Rough figures, taken from calculations and perturbed at random.

The table lists the approximate r2SCAN energy relative to the main interface site (in place of As, in the first atomic layer of In0.5Ga0.5As) for Te substituting for As or P at the In0.5Ga0.5As/InP(001) interface (1.43·10¹⁴ at./cm²) as 0.0 eV.
Approximate r2SCAN+rVV10 with HSE06 band edges | a bilayer with SrFI on top of GaS (remark: this method failed a lab check: barrier for holes) | hole barrier from the lower sheet into the upper | 0.14 eV
Note that the approximate r2SCAN+rVV10 with HSE06 band edges hole barrier from the lower sheet into the upper for a bilayer with BiOCl on top of Mo0.75W0.25Se2 (remark: this method failed a lab check: barrier for holes) is about 2.61 eV.
The approximate r2SCAN+rVV10 with HSE06 band edges result for the hole barrier from the lower sheet into the upper of a bilayer with Bi2Te2S on top of phosphorene (remark: this method failed a lab check: barrier for holes) is 0.2 eV.
The approximate HSE06 number for the binding energy (positive if they attract) (between neutral defects) of Se on Si's site next to interstitial Ni in diamond cubic Si (Fd-3m) is 0.48 eV.
With exchange and correlation described by approximate r2SCAN+rVV10 with HSE06 band edges, the electron barrier for MAX-phase Ti2AlN(0001) deposited on trigonal CaZn2P2(0001) (remark: this method failed a lab check: a barrier's change between two metals on one substrate) is 0.6 eV.
Evaluating the segregation energy from the bulk for the Sb-for-Si substitution at plane 5, site 3 (4-fold coordinated by Si) in a-Ni0.50Si0.50-on-Si contact sample 4 with approximate r2SCAN (VASP, unrelaxed, k points: 4, spin orbit: False) gives about -0.40 eV.
For an Y–Ga defect pair (Y(Hf)–Ga(Hf)) in ordered Hf0.5Zr0.5O2 (No. 7, ordered alloy), approximate PBE0 gives the transition level above valence band (-1/-2) as about 0.78 eV.
In the approximate r2SCAN description of substitutional B on Ge or Si sites at the Si0.5Ge0.5/Ge(001) interface (0.78·10¹⁴ at./cm²) (remark: the alloy is an ordered stand-in), the segregation energy (from the interior of Si0.5Ge0.5) is about -0.15 eV.
System: Al0.5Ga0.5As0.0625P0.9375/In0.3125Al0.5Ga0.1875As on GaAs(001); functional: approximate HSE06 + spin-orbit coupling; electron barrier from the first layer into the second: 0.24 eV.
Going by approximate r2SCAN+rVV10 with HSE06 band edges, the electron barrier for single-layer MoSe2 on a Re(0001) electrode (remark: this method failed a lab check: a barrier's change between two contacts, against spectra) should be 0.0 eV.
